At the ML-HSE level, Na3LiV2Cu2Te8 in P-1 shows an electronic polarisability of 66.8 Å³ per formula unit. At the ML-HSE level, SrSeO3 in Pnma shows an electronic polarisability of 7.6 Å³ per formula unit.